# Neural-network predictions for possibly hypothetical materials (not first-principles results)

## triclinic Ca<sub>2</sub>ZnBiSb in P-1
ML-GW (G₀W₀@r2SCAN) results
estimated E<sub>g</sub>: 0.83 eV

## tetragonal Rb<sub>6</sub>Sn<sub>9</sub>Au<sub>2</sub>S<sub>3</sub>O<sub>12</sub> in P4mm
ML-HSEsol results
estimated E<sub>g</sub>: 1.30 eV

## BaPtWO6 in P312
ML-HSE06 results
estimated E<sub>g</sub>: 3.23 eV

## monoclinic C<sub>10</sub>H<sub>10</sub>Zn<sub>2</sub>O<sub>12</sub> in P2<sub>1</sub>
ML-HSE06 results
estimated E<sub>g</sub>: 5.47 eV

## trigonal Cs<sub>2</sub>PrTa<sub>6</sub>O<sub>3</sub>Br<sub>15</sub> in P-31c
ML-HSE06 results
remark: 4f levels left out
estimated E<sub>g</sub>: 1.92 eV

## BaSe3 in P-421m
ML-HSE06 results
estimated E<sub>g</sub>: 1.91 eV

## orthorhombic CuCdAlTe<sub>3</sub> in C222<sub>1</sub>
ML-DD-r2SCANH with spin-orbit coupling results
estimated E<sub>g</sub>: 1.85 eV

## Na3UP2Te6 in P1
ML-HSE06 results
estimated E<sub>g</sub>: 1.33 eV